Estimates for ideal, clean interfaces

Formula; Functional; Remark; Ideal work of separation (W_sep) [J m-2]
FeP2 (010) [Pnnm] on Si2N2O (110) [Cmc2_1]; ML-estimated r2SCAN+rVV10; -; 2.18
TaO2 (110) [P4_2/mnm] on As2Te3 (100) [C2/m]; ML-estimated r2SCAN+rVV10; this method failed a lab check: work of separation; 0.43
Cu2SnTe3 (010) [Imm2] on TmNiSb (110) [F-43m]; ML-estimated r2SCAN+rVV10; this method failed a lab check: work of separation; 1.6
V6Si5 (110) [Ibam] on TaRu (101) [P4/mmm]; ML-estimated r2SCAN+rVV10; -; 4.38